Machine-learning estimates, not calculations

At the estimated HSE06 level, an As–K defect pair (As_B–K_B) in cubic boron arsenide shows a complex binding energy for (As_B–K_B)^× formed from As_B^• + K_B′ (positive = bound) of 1.3 eV.
According to ML-HSE06, Be on Si's site next to N on Si's site in 3C-SiC in F-43m (remark: shallow levels aren't counted) has an E_CBM - E(−/0) of 1.39 eV.
According to ML-predicted HSE06, an As–Y defect pair (As_N–Y_Ga) in wurtzite gallium nitride in P63mc, #186 has a complex binding energy for (As_N–Y_Ga)^•• formed from As_N^• + Y_Ga^× + h⁺ (positive = bound) of -0.04 eV.
According to surrogate HSE06, a W–Co defect pair (W_B–Co_i) in BN (boron nitride) in F-43m, #216 (remark: shallow levels aren't counted) has an E(2−/−) - E_VBM of 5.53 eV.
At the surrogate HSE06 level, a C–Ca defect pair (C_Ga–Ca_Ga) in monoclinic gallium oxide shows a complex binding energy for (C_Ga–Ca_Ga)^•• formed from C_Ga^• + Ca_Ga^• (positive = bound) of 1.15 eV.
At the surrogate HSE06 level, La on Hf's site next to interstitial N in monoclinic HfO2 in P21/c shows a complex binding energy for (La_Hf–N_i)^•• formed from La_Hf′ + N_i^••• (positive = bound) of 1.22 eV.
According to surrogate HSE06, a Fe–N defect pair (Fe_Al–N_i) in w-aluminum nitride has a complex binding energy for (Fe_Al–N_i)′′′′ formed from Fe_Al′ + N_i′′′ (positive = bound) of -0.54 eV.
According to ML-HSE06, a Be–vacancy defect pair (Be_Sc–V_Sc) in bixbyite scandium oxide (remark: shallow levels aren't counted) has an E(2−/−) - E_VBM of 1.95 eV.
According to estimated HSE06, a Li–Mn defect pair (Li_Zn–Mn_i) in wurtzite zinc oxide has a complex binding energy for neutral pair from neutral constituents (positive = bound) of 3.15 eV.
At the ML-HSE06 level, Pt on Si's site next to Ti on Si's site in diamond cubic Si in Fd-3m shows a complex binding energy for (Pt_Si–Ti_Si)^• formed from Pt_Si^• + Ti_Si^× (positive = bound) of 0.51 eV.
According to ML-predicted HSE06, a Cd–P defect pair (Cd_Ca–P_Ca) in fluorite calcium fluoride has a complex binding energy for (Cd_Ca–P_Ca)^••• formed from Cd_Ca^× + P_Ca^••• (positive = bound) of 0.52 eV.
According to surrogate HSE06, C on As's site next to interstitial N in zinc-blende GaAs in F-43m (remark: shallow levels aren't counted) has an E(2−/−) - E_VBM of 1.18 eV.
At the ML-predicted HSE06 level, a Be–Cu defect pair (Be_Si–Cu_i) in alpha-quartz silica shows a complex binding energy for (Be_Si–Cu_i)^× formed from Be_Si′ + Cu_i^• (positive = bound) of 2.97 eV.
According to ML-estimated r2SCAN, migration of the Sb_Al–V_Al pair in θ-alumina in C2/m, #12 (triply negative) has a migration barrier of 2.84 eV.
According to ML-predicted r2SCAN, interstitial B (B_i) diffusion in orthorhombic disilicon dinitride oxide in Cmc21, #36 (singly positive) has a migration barrier of 1.58 eV.
At the estimated r2SCAN level, interstitial Sc (Sc_i) diffusion in diamond-cubic carbon in Fd-3m, #227 (singly positive) shows a migration barrier of 2.61 eV.
According to surrogate HSE06, a Mg–Nb defect pair (Mg_Ti–Nb_Ti) in anatase titanium dioxide in I41/amd, #141 has a complex binding energy for (Mg_Ti–Nb_Ti)^•• formed from Mg_Ti^• + Nb_Ti^• (positive = bound) of 0.05 eV.
According to estimated r2SCAN, W migration by the vacancy mechanism in NiSi2 in Fm-3m (fluorite-type, on Ni's site, paired with a vacancy of Ni) has a migration barrier of 3.33 eV.
At the ML-r2SCAN level, interstitial I (I_i) diffusion in rutile tin dioxide in P42/mnm, #136 (triply positive) shows a migration barrier of 1.24 eV.
At the estimated r2SCAN level, migration of the Ga_Si–V_Si pair in fluorite-type cobalt disilicide in Fm-3m, #225 shows a migration barrier of 2.07 eV.
At the ML-estimated HSE06 level, a La–S defect pair (La_Zr–S_O) in monoclinic zirconia shows a complex binding energy for (La_Zr–S_O)^••••• formed from La_Zr′ + S_O^•••••• (positive = bound) of 1.56 eV.
At the ML-r2SCAN level, interstitial In (In_i) diffusion in tetragonal tin monoxide in P4/nmm, #129 (triply positive) shows a migration barrier of 0.77 eV.
According to ML-estimated HSE06, a Na–Na defect pair (Na_i–Na_i) in zinc-blende gallium phosphide in F-43m, #216 has a complex binding energy for (Na_i–Na_i)^× formed from Na_i^• + Na_i^• + 2 e⁻ (positive = bound) of -0.13 eV.
According to surrogate HSE06, an In–K defect pair (In_Ga–K_i) in InGaZnO4 (IGZO) in P2/m, #10 (an ordered alloy) has a complex binding energy for neutral pair from neutral constituents (positive = bound) of -0.01 eV.